Estimates for ideal, clean interfaces

P6₃/mmc Ti₂GaC (0001) on Pnma IrSi (011) | surrogate r²SCAN+rVV10 | work of separation 4.69 J/m²
P21/m HfSe3(10-1) on Pnma Sr2Sn(100) | surrogate r²SCAN+rVV10 | work of separation 1.51 J/m²
P6̄m2 ZrTe (101̄1) on Pm3̄m Cu₃Au (110) | surrogate r²SCAN+rVV10 | work of separation 2.72 J/m²
I4/mmm TiAl₃ (101) on R3̄c Ga₂O₃ (011̄2) | surrogate r²SCAN+rVV10 (remark: this method failed a lab check: work of separation) | work of separation 2.77 J/m²
Sr (001) on C54-type TiSi₂ (010) | surrogate r²SCAN+rVV10 (remark: this method has passed no lab check, and failed one on pairs that react) | work of separation 1.83 J/m²
Pnnm Ti2Se(100) on Fm-3m Al(100) | surrogate r²SCAN+rVV10 | work of separation 2.57 J/m²
Fm3̄m HfC (100) on Ibam Ti₆Ge₅ (110) | surrogate r²SCAN+rVV10 | work of separation 2.4 J/m²
Pm3̄m YAg (111) on Cmcm YGe (010) | surrogate r²SCAN+rVV10 | work of separation 2.12 J/m²
I4/mmm Ba₂ZrS₄ (001) on I4/mmm Na₄OI₂ (001) | surrogate r²SCAN+rVV10 | work of separation 0.22 J/m²
Im3̄m W (110) on P3̄m1 HfS₂ (0001) | surrogate r²SCAN+rVV10 (remark: this method failed a lab check: work of separation) | work of separation 1.45 J/m²
Tl(0001) on TiSi2(111) (C54 structure) | surrogate r²SCAN+rVV10 (remark: this method has passed no lab check, and failed one on pairs that react) | work of separation 1.02 J/m²
Pm3̄m NbIr₃ (110) on Fm3̄m Na₂Se (110) | surrogate r²SCAN+rVV10 (remark: this method failed a lab check: work of separation) | work of separation 1.63 J/m²
P63/mmc YCuO2(11-20) on P63mc ZnO(10-10) | surrogate r²SCAN+rVV10 | work of separation 1.55 J/m²
Sc(0001) on C-ended Ti3AlC(001) (antiperovskite structure) | surrogate r²SCAN+rVV10 (remark: this method has passed no lab check, and failed one on pairs that react) | work of separation 3.26 J/m²
Pm3̄m Sc₃InN (111) on Fm3̄m ZrB₁₂ (111) | surrogate r²SCAN+rVV10 | work of separation 5.88 J/m²
I4/mcm Hf₂Ge (101) on I4/m Nb₄N₅ (100) | surrogate r²SCAN+rVV10 | work of separation 3.18 J/m²